# Predictions of a model fitted to DFT

formula; symmetry; theory; predicted band-gap energy [eV]
ZnPbS₂; Pmc2₁, orthorhombic; ML-DFT-HSE06; 2.2
Sb2TeI; R-3m; ML-DFT-HSE06; 0.0
Li₁₂Ca₂PN₇; P2₁/m, monoclinic; ML-DFT-HSE06; 3.1
TlBi₃S₅; C2/m, monoclinic; ML-DFT-HSE06; 1.4